Within ML-r²SCAN with HSE06 band edges, Bi vacancy in ScTaCo2Bi2 (space group P63mc) (remark: further charges may be stable) is found to have a transition level above valence band (0/-1) of 0.57 eV.
Within ML-r²SCAN+rVV10 with HSE06 band edges, the Ta₃S₂(010)/InGaO₃(112̄0) contact (remark: this method failed a lab check) is found to have an electron barrier of 0.94 eV.
Zirconium replacing samarium (Zr_Sm) in Sm₂Si₂O₅Se₂ (space group I4/mmm) was studied in ML-r²SCAN with HSE06 band edges (remark: further charges may be stable; 4f levels left out), where its transition level above valence band (+1/0) equals 2.14 eV.
Within ML-PBE0, Ho₂Dy₄Ra₃O₁₂ (space group P2) (remark: without LO-TO splitting) is found to have a top optical phonon of 665 cm-1.